# Approximate values from a learned model for materials that may not exist (not simulated directly)

Calculations on a KErS₂(101̄4)/HfSiO₄(101) junction, lattice match 3 with ML-r2SCAN+rVV10 (remark: this method failed a lab check) yield a work of separation of 1.18 J/m2.
With ML-r2SCAN+rVV10, we obtain for Pna21 MgSiN2(010) on Pnma NaMgF3(101) (remark: this method failed a lab check) a work of separation of 1.73 J/m2.
With ML-r2SCAN+rVV10, we obtain for an InI(010)/Cu₂ZnGeSe₄(001) junction (remark: this method failed a lab check) a work of separation of 0.47 J/m2.
With ML-r2SCAN+rVV10, we obtain for a NiO(100)/Cu(111) junction (remark: this method failed a lab check) a work of separation of 1.73 J/m2.
Calculations on a TaN(112̄0) (P6̄m2)/CdP₂(100) junction with ML-r2SCAN+rVV10 (remark: this method failed a lab check) yield a work of separation of 2.04 J/m2.
Calculations on a GaGeTe(0001)/HgCdTe₂(100) [zincblende (110)] junction with ML-r2SCAN+rVV10 (remark: this method failed a lab check) yield a work of separation of 0.18 J/m2.
With ML-r2SCAN+rVV10, we obtain for a hexagonal C(0001)/PtSi(011) junction (remark: this method failed a lab check) a work of separation of 0.35 J/m2.
Calculations on P63/mmc BaAgAs(0001) on R-3c AlF3(0001) with ML-r2SCAN+rVV10 (remark: this method failed a lab check) yield a work of separation of 0.93 J/m2.
Calculations on a KCl(100)/TbN(100) junction with ML-r2SCAN+rVV10 (remark: this method failed a lab check) yield a work of separation of 0.33 J/m2.
With ML-r2SCAN+rVV10, we obtain for an Y₅Ge₃(101̄0)/CaCd₂Sb₂(0001) junction (remark: this method failed a lab check) a work of separation of 1.84 J/m2.
With ML-r2SCAN+rVV10, we obtain for Cmmm Ta5B6(010) on Fm-3m KCl(100), fit 2 (remark: this method failed a lab check) a work of separation of 0.48 J/m2.
With ML-r2SCAN+rVV10, we obtain for a ZrSe₃(001)/1T'-MoTe₂(001) junction (remark: this method failed a lab check) a work of separation of 0.30 J/m2.
With ML-r2SCAN+rVV10, we obtain for R-3m PtCoO2(0001) on R-3m Sr3P2O8(0001) (remark: this method failed a lab check) a work of separation of 1.23 J/m2.
With ML-r2SCAN+rVV10, we obtain for a RuAl(110)/CdP₂(010) junction (remark: this method failed a lab check) a work of separation of 2.19 J/m2.
With ML-r2SCAN+rVV10, we obtain for a V₅Si₃(110)/HfSiO₄(101) junction (remark: this method failed a lab check) a work of separation of 2.01 J/m2.
Calculations on Im-3m Cr(100) on C2/m BaBiO3(111) with ML-r2SCAN+rVV10 (remark: this method failed a lab check) yield a work of separation of 3.17 J/m2.
With ML-r2SCAN+rVV10, we obtain for a Ba₂ZrO₄(001)/FeSn₂(110) junction (remark: this method failed a lab check) a work of separation of 0.85 J/m2.
Calculations on a ScS(100)/LiPb(112̄0) junction with ML-r2SCAN+rVV10 (remark: this method failed a lab check) yield a work of separation of 0.79 J/m2.
Calculations on Fm-3m TbAs(100) on P-3m1 La2O2Se(0001), fit 2 with ML-r2SCAN+rVV10 (remark: this method failed a lab check) yield a work of separation of 0.96 J/m2.
With ML-r2SCAN+rVV10, we obtain for a CaGe₂O₅(100)/rhombohedral Al₂O₃(011̄2) junction, lattice match 4 (remark: this method failed a lab check) a work of separation of 1.47 J/m2.
With ML-r2SCAN+rVV10, we obtain for a Ca(110)/PdSe(100) junction (remark: this method failed a lab check) a work of separation of 3.05 J/m2.
Calculations on a NdPt₂(111)/RuSi(100) junction with ML-r2SCAN+rVV10 (remark: this method failed a lab check) yield a work of separation of 3.44 J/m2.
With ML-r2SCAN+rVV10, we obtain for a SrWO₄(101)/TiO₂(101) (I4₁/amd) junction (remark: this method failed a lab check) a work of separation of 0.92 J/m2.
With ML-r2SCAN+rVV10, we obtain for a WO₃(001)/CoCr₂O₄(111) junction (remark: this method failed a lab check) a work of separation of 1.28 J/m2.